Machine-learning estimates, not calculations

{"compound": "monoclinic HfO2", "system": "Li interstitial in the first coordination shell of an extra F atom between lattice sites", "method": "ML-estimated HSE06", "complex binding energy, F_i(-1) + Li_i(-1) → F_i–Li_i(-2) [eV]": 0.16}